Machine-learning estimates, not calculations

Formula, Symmetry, Case, Theory, Result
zinc blende Si0.5Ge0.5, "F-43m, cubic", "Lu_{Ge}-H_{i} pair, ordered alloy structure", ML-predicted HSE, binding energy (positive if they attract) (Lu_Ge(-1) + H_i(-1) → Lu_Ge–H_i(-2)) 0.02 eV
AlAs, -, Te_{As}-K_{i} pair, ML-predicted HSE, binding energy (positive if they attract) (Te_As(+1) + K_i(+1) + 2 e⁻ → Te_As–K_i(0)) -0.11 eV
Si, -, Co_{i}-Mn_{i} pair, ML-predicted HSE, binding energy (positive if they attract) (Fermi level at the conduction band's bottom) 0.75 eV
InP, -, Ti_{In}-Zn_{In} pair, surrogate HSE, binding energy (positive if they attract) (Ti_In(+1) + Zn_In(-1) → Ti_In–Zn_In(0)) 0.31 eV
alpha-Al2O3, R-3c, Ag on Al's site next to interstitial Co, ML-predicted HSE, binding energy (positive if they attract) (between neutral defects) 8.93 eV
4H-CSi, -, Ag_{Si}-Sc_{Si} pair, surrogate HSE, binding energy (positive if they attract) (Ag_Si(+1) + Sc_Si(0) → Ag_Si–Sc_Si(+1)) 0.17 eV
CdTe, -, N_{Te}-S_{Te} pair, ML-estimated HSE, binding energy (positive if they attract) (Fermi level at the conduction band's bottom) -0.01 eV
cubic CaF2, -, N_{F}-Si_{Ca} pair, surrogate HSE, binding energy (positive if they attract) (between neutral defects) 8.27 eV
GaInO4Zn, "P2/m, monoclinic", "Al_{Zn}-Si_{Zn} pair, ordered alloy structure", estimated HSE, binding energy (positive if they attract) (between neutral defects) -0.64 eV
bixbyite In2O3, "Ia-3, cubic", Si_{In}-Na_{i} pair, ML-HSE, binding energy (positive if they attract) (Si_In(+1) + Na_i(+1) → Si_In–Na_i(+2)) 0.08 eV
rhombohedral LaAlO3, R-3c, N on O's site next to Re on Al's site, estimated HSE, binding energy (positive if they attract) (N_O(-1) + Re_Al(0) → N_O–Re_Al(-1)) 0.36 eV
OZn, -, Na_{Zn}-P_{Zn} pair, estimated HSE, binding energy (positive if they attract) (Na_Zn(-1) + P_Zn(+1) → Na_Zn–P_Zn(0)) 0.81 eV
AlN, -, Re_{Al}-Zr_{Al} pair, ML-predicted HSE, binding energy (positive if they attract) (Re_Al(-1) + Zr_Al(+1) → Re_Al–Zr_Al(0)) 1.18 eV
h-BN, "P6_3/mmc, hexagonal", O_{N}-Sn_{B} pair, surrogate HSE, binding energy (positive if they attract) (O_N(+1) + Sn_B(+1) → O_N–Sn_B(+2)) -0.9 eV
AsGa, -, Cu_{Ga}-Hf_{Ga} pair, surrogate HSE, binding energy (positive if they attract) (Cu_Ga(-2) + Hf_Ga(+1) → Cu_Ga–Hf_Ga(-1)) 0.64 eV
bixbyite Y2O3, -, Mn on Y's site next to Zn on Y's site, ML-HSE, binding energy (positive if they attract) (between neutral defects) 1.36 eV